Rough figures, taken from calculations and perturbed at random

approximate HSE06 predicts that the Sn–O complex (Sn(Ga)–O(N)) in α-GaN has a transition level below conduction band (+2/0) of 0.69 eV.